These calculated values have been blurred a little, so none is exact

wurtzite GaN, Li_Ga-Mn_Ga pair | approximate HSE06 | -1/-2 level, VBM-referenced 1.71 eV
crystalline InGaZnO4, with Ga and Zn ordered in rows, Al on Zn's site next to interstitial O | approximate HSE06 | (+1/-1) level measured from the valence band maximum 1.96 eV